A fitted model's guesses for real and hypothetical materials (not simulated directly):

When VMo on an amorphous HfO2 substrate is calculated with ML-r2SCAN (remark: a learned potential made the glass), the work per unit area to separate the interface without relaxation is 2.98 J m-2.

When amorphous S61Y39 oxide is calculated with ML-r2SCAN (remark: a learned potential made the glass), the estimated energy gap including band tails is 4.45 eV.